These calculated values have been blurred a little, so none is exact

approximate HSE06 run on polar orthorhombic HfO2, nearest-neighbor pair of Sc replacing a Hf atom and Sc on the Hf site finished: transition level above valence band (0/-2) = 1.6 eV